Surrogate-model predictions

ML-estimated hybrid DFT (HSE06) gives a defect pair of N in an interstitial position and an As atom occupying an O lattice site in HfO$_2$ (hafnia) in No. 29 (remark: shallow levels aren't counted) an E(0/2+) - E$_{VBM}$ of 2.72 eV.

ML-DFT (r2SCAN) gives Mn migration by the interstitial mechanism in SiC in P63mc (4H, charge +1) a migration barrier of 2.86 eV.